Rh(001)/SiC(10−10) (4H structure) interface / ML-r2SCAN+rVV10 with HSE06 band edges / electron barrier 1.91 eV
Pt(001) on K-ended KMgF3(001) (cubic perovskite structure) / ML-r2SCAN+rVV10 with HSE06 band edges / electron barrier 6.19 eV
CuPd(110)/Sc2Si2O7(110) (thortveitite structure) interface / ML-r2SCAN+rVV10 with HSE06 band edges / electron barrier 2.27 eV
NiAl(110)/Sr-terminated SrZrO3(101) (orthorhombic perovskite structure) interface / ML-r2SCAN+rVV10 with HSE06 band edges / electron barrier 1.29 eV
Ta(110)/GeO2(101) (rutile structure) interface / ML-r2SCAN+rVV10 with HSE06 band edges / electron barrier 0.37 eV
Mo(110)/Sn-terminated SrSnO3(010) (orthorhombic perovskite structure) interface / ML-r2SCAN+rVV10 with HSE06 band edges / electron barrier 0.22 eV
Ir(111) on CaF2(111) (fluorite structure) / ML-r2SCAN+rVV10 with HSE06 band edges / electron barrier 4.59 eV
Co(0001)/MgF2(100) (rutile structure) interface / ML-r2SCAN+rVV10 with HSE06 band edges / electron barrier 3.00 eV
CoAl(110)/Ga2O3(01−12) (corundum structure) interface / ML-r2SCAN+rVV10 with HSE06 band edges / electron barrier 0.96 eV
Pt(111)/PbO(001) (litharge structure) interface / ML-r2SCAN+rVV10 with HSE06 band edges / electron barrier 0.94 eV
Zr(0001) on K-ended KMgF3(001) (cubic perovskite structure) / ML-r2SCAN+rVV10 with HSE06 band edges / electron barrier 2.83 eV
Re(0001) on BeO(11−20) (wurtzite structure) / ML-r2SCAN+rVV10 with HSE06 band edges / electron barrier 5.18 eV
Sr(111)/Na2O(111) (antifluorite structure) interface / ML-r2SCAN+rVV10 with HSE06 band edges / electron barrier 0.97 eV
Pb(001) on TiO2(100) (rutile structure) / ML-r2SCAN+rVV10 with HSE06 band edges / electron barrier 0.32 eV
Tl(0001)/ZrSiO4(101) (zircon structure) interface / ML-r2SCAN+rVV10 with HSE06 band edges / electron barrier 2.65 eV
La(111)/Ti-terminated PbTiO3(100) (tetragonal perovskite structure) interface / ML-r2SCAN+rVV10 with HSE06 band edges / electron barrier 0.26 eV
V(110)/Sc2O3(110) (bixbyite structure) interface / ML-r2SCAN+rVV10 with HSE06 band edges / electron barrier 1.29 eV
Cr(110)/YAlO3(001) (orthorhombic perovskite structure) interface / ML-r2SCAN+rVV10 with HSE06 band edges / electron barrier 2.86 eV
Nb(110)/Y2SiO5(001) (X2 oxyorthosilicate structure) interface / ML-r2SCAN+rVV10 with HSE06 band edges / electron barrier 2.40 eV
Fe(110)/LiTaO3(11−20) (lithium niobate structure) interface / ML-r2SCAN+rVV10 with HSE06 band edges / electron barrier 1.28 eV
Sn(100)/AlF3(01−12) (rhombohedral trifluoride structure) interface / ML-r2SCAN+rVV10 with HSE06 band edges / electron barrier 1.61 eV
Rh(111)/La2O3(0001) (A-type sesquioxide structure) interface / ML-r2SCAN+rVV10 with HSE06 band edges / electron barrier 2.63 eV
Ir(001)/BeO(10−10) (wurtzite structure) interface / ML-r2SCAN+rVV10 with HSE06 band edges / electron barrier 5.86 eV
Sn(100) on BeAl2O4(100) (olivine structure) / ML-r2SCAN+rVV10 with HSE06 band edges / electron barrier 4.97 eV
Al(111)/LiTaO3(11−20) (lithium niobate structure) interface / ML-r2SCAN+rVV10 with HSE06 band edges / electron barrier 0.81 eV
Cd(0001)/MgCO3(10−14) (calcite structure) interface / ML-r2SCAN+rVV10 with HSE06 band edges / electron barrier 2.33 eV
Ru(0001)/BaWO4(001) (scheelite structure) interface / ML-r2SCAN+rVV10 with HSE06 band edges / electron barrier 2.04 eV
Ca(111)/YAlO3(010) (orthorhombic perovskite structure) interface / ML-r2SCAN+rVV10 with HSE06 band edges / electron barrier 2.85 eV
NiAl(110) on LiTaO3(10−10) (lithium niobate structure) / ML-r2SCAN+rVV10 with HSE06 band edges / electron barrier 1.10 eV
Sn(100)/KCl(001) (rock salt structure) interface / ML-r2SCAN+rVV10 with HSE06 band edges / electron barrier 3.16 eV
Ta(110)/La-terminated La2SiO5(010) (X1 oxyorthosilicate structure) interface / ML-r2SCAN+rVV10 with HSE06 band edges / electron barrier 1.79 eV
K(110) on LiCl(001) (rock salt structure) / ML-r2SCAN+rVV10 with HSE06 band edges / electron barrier 1.73 eV